## monoclinic Hf3Ga2Si3C6N2 (P2/c)
ML-DFT-HSE06 results
clamped-ion dielectric permittivity ε(∞): 8.7

## rhombohedral Na4KLiGa2F12 (R-3m)
ML-DFT-HSE06 results
clamped-ion dielectric permittivity ε(∞): 1.92

## cubic Ba3SiO5 (tribarium silicate) (P-43m)
ML-DFT-HSE06 results
clamped-ion dielectric permittivity ε(∞): 3.18

## tetragonal SrBi2O4 (I4_1)
ML-DFT-HSE06 results
clamped-ion dielectric permittivity ε(∞): 4.31

## trigonal YPuCu2S4 (P321)
ML-r2SCAN and HSE06 results
clamped-ion dielectric permittivity ε(∞): 7.24

## Cs2S5 (P212121)
ML-DFT-HSE06 results
clamped-ion dielectric permittivity ε(∞): 3.62

## SrScBZrO6 (Cc)
ML-DFT-r2SCAN results
r2SCAN electronic dielectric constant: 3.72

## hexagonal AlGaSe3 (P6_1)
ML-r2SCANh results
clamped-ion dielectric permittivity ε(∞): 5.82